crystal & space group & system & theory & result \\
\hline
ZnGa$_2$S$_4$ (zinc gallium sulfide) & P-3m1, #164 & - & ML-r2SCAN & m$_h$* 1.66 m₀ \\
LiMgAuSn & P6/mmm, #191 & - & ML-r2SCAN & rigidity modulus 25.4 GPa \\
Sc6Nb42CoHg7Bi8 & Cmcm & neutral Bi vacancy, Bi-rich & ML-r2SCAN & formation enthalpy 3.06 eV \\
BZnGaSe$_4$ (001) surface & C2/m, #12 & - & ML-r2SCAN & energy of hydrogen adsorption with the regularized-restored SCAN (r²SCAN) functional 0.79 eV \\